Estimated by a model fitted to DFT

cubic LaMg2(111)/Heusler Co2MnSn(110) interface by ML-estimated r²SCAN+rVV10 -> work of separation W_sep 2.49 J m⁻²
CsCl-type PrCd(111)/hexagonal ScB2(10-11) interface by ML-estimated r²SCAN+rVV10 -> work of separation W_sep 2.15 J m⁻²
Fm-3m HoAs(100) on P4/mmm TiAlN2(110) [rock salt (100)] by ML-estimated r²SCAN+rVV10 -> work of separation W_sep 1.46 J m⁻²
bcc Ta(100)/hexagonal WN(10-10) interface by ML-estimated r²SCAN+rVV10 -> work of separation W_sep 4.1 J m⁻²
Im-3m W(100) on I41/amd Sn(110) by ML-estimated r²SCAN+rVV10 -> work of separation W_sep 3.53 J m⁻²
tetragonal TiGa3(001)/tetragonal CoSn2(110) interface by ML-estimated r²SCAN+rVV10 -> work of separation W_sep 2.05 J m⁻²
Zr(0001) deposited on MoN(0001) by ML-estimated r²SCAN+rVV10 (remark: this method has passed no lab check, and failed one on pairs that react) -> work of separation W_sep 5.24 J m⁻²
hexagonal Nd(0001)/cubic TaN(100) interface by ML-estimated r²SCAN+rVV10 -> work of separation W_sep 2.24 J m⁻²
γ′-Cu3Al(001)/orthorhombic Sr2Sn(001) interface by ML-estimated r²SCAN+rVV10 (remark: this method failed a lab check: work of separation) -> work of separation W_sep 1.63 J m⁻²
Pbcn V2C(110) on R-3m Y2C(10-14) by ML-estimated r²SCAN+rVV10 -> work of separation W_sep 3.01 J m⁻²
P63/mmc V2AlC(0001) on I4/mcm Ta2Ni(101) by ML-estimated r²SCAN+rVV10 -> work of separation W_sep 5.18 J m⁻²
tetragonal HfH2(101)/orthorhombic TaVO5(100) interface by ML-estimated r²SCAN+rVV10 (remark: this method failed a lab check: work of separation) -> work of separation W_sep 1.41 J m⁻²
bcc Cr(110)/hexagonal WC(11-20) interface by ML-estimated r²SCAN+rVV10 -> work of separation W_sep 4.75 J m⁻²
C15 LuIr2(100)/orthorhombic ZrSi(010) interface by ML-estimated r²SCAN+rVV10 -> work of separation W_sep 4.36 J m⁻²
Pm-3m LaPd3(110) on Pm-3m BaSnO3(110) by ML-estimated r²SCAN+rVV10 (remark: this method failed a lab check: work of separation) -> work of separation W_sep 2.51 J m⁻²
monoclinic Co2Al9(001)/tetragonal NbAs(101) interface by ML-estimated r²SCAN+rVV10 -> work of separation W_sep 2.85 J m⁻²
Ag(001) deposited on BaF2(110) by ML-estimated r²SCAN+rVV10 (remark: this method failed a lab check: a work of adhesion's change between two substrates) -> work of separation W_sep 0.37 J m⁻²
hexagonal FeSn(0001)/tetragonal Sn(101) interface by ML-estimated r²SCAN+rVV10 -> work of separation W_sep 2.16 J m⁻²
I-42m V3S(101) on R-3m Bi(0001) by ML-estimated r²SCAN+rVV10 -> work of separation W_sep 1.57 J m⁻²
Ce(001) on Ca-ended CaZrO3(010) (orthorhombic perovskite structure) by ML-estimated r²SCAN+rVV10 (remark: this method failed a lab check: a work of adhesion's change between two substrates) -> work of separation W_sep 1.36 J m⁻²
K(110) on LaScO3(001) (orthorhombic perovskite structure) by ML-estimated r²SCAN+rVV10 (remark: this method failed a lab check: a work of adhesion's change between two substrates) -> work of separation W_sep 0.46 J m⁻²
cubic LaZn(111)/monoclinic Pt5Se4(001) interface by ML-estimated r²SCAN+rVV10 -> work of separation W_sep 2.34 J m⁻²
monoclinic Pt6Si5(001)/rhombohedral Sb2Te2Se(0001) interface by ML-estimated r²SCAN+rVV10 (remark: this method failed a lab check: work of separation) -> work of separation W_sep 1 J m⁻²
trigonal SiTe2(0001)/tetragonal WSi2(101) interface by ML-estimated r²SCAN+rVV10 -> work of separation W_sep 1.11 J m⁻²
sulvanite-type Cu3TaTe4(100)/zinc-blende ZnTe(100) interface by ML-estimated r²SCAN+rVV10 -> work of separation W_sep 0.72 J m⁻²
tetragonal ZrAl3(001)/cubic CsCl(100) interface by ML-estimated r²SCAN+rVV10 (remark: this method failed a lab check: work of separation) -> work of separation W_sep 0.53 J m⁻²
cubic Pd3Sn(110)/cubic Ba2MgWO6(110) interface by ML-estimated r²SCAN+rVV10 (remark: this method failed a lab check: work of separation) -> work of separation W_sep 1.19 J m⁻²
Cmc21 Sr2Nb2O7(010) on P21/c Ba3As14(010) by ML-estimated r²SCAN+rVV10 -> work of separation W_sep 0.37 J m⁻²
P63/mcm Zr5Si3(10-10) on Pnnm CrB4(101) by ML-estimated r²SCAN+rVV10 -> work of separation W_sep 3.78 J m⁻²
P4/nmm LaSF(001) on Fm-3m PbS(110) by ML-estimated r²SCAN+rVV10 -> work of separation W_sep 0.61 J m⁻²
CsCl-type PrHg(110)/tetragonal CuGaSe2(110) interface by ML-estimated r²SCAN+rVV10 (remark: this method failed a lab check: work of separation) -> work of separation W_sep 1.72 J m⁻²
cubic AlAs(110)/cubic AgCl(110) interface by ML-estimated r²SCAN+rVV10 -> work of separation W_sep 1.3 J m⁻²